Estimates, from a fitted model

Columns: ML-estimated Young's modulus [GPa]; ML-estimated Debye temperature Θ_D [kelvin]; ML-estimated enthalpy of formation [eV/atom]; ML-estimated highest zone-centre phonon frequency [cm⁻¹]; ML-estimated coefficient of thermal conductivity [W/(m K)]
Ti0.36Ta0.43Nb0.168V0.042C: 509, 674, -0.83, 716, 20.6
CuSb0.12Bi0.88S2: 61, 225, -0.35, 326, 0.54
Ti3Si0.42Ge0.58C2: 317, 728, -0.90, 683, 31.7
Ti0.8Zr0.2B2: 555, 1118, -1.07, 874, 94
Ta0.8Ti0.2C0.98: 522, 635, -0.82, 682, 43.2
BaPr2Hf3GeB4: 148, 313, -0.59, 560, 8.4
Mn0.8Co1.2N0.914: 235, 479, -0.25, 644, 4.51
ZrTa4CN4: 445, 486, -1.27, 711, 26.1
Al3Sn (Pmmn): 66, 306, -0.01, 273, 84
NiCd2: 83, 235, -0.06, 203, 72
CeSb3: 85, 210, -0.75, 157, 9.6
Sr4Sb2Se: 57, 223, -1.45, 191, 1.04
Cu1.8Te0.3Se0.7: 53, 206, -0.17, 223, 2.49
VAgSe2: 66, 191, -0.60, 278, 0.77
FeNb4C5: 397, 639, -0.46, 700, 19.6
MgNi2.1Cu0.9C0.906: 151, 319, -0.12, 721, 15.8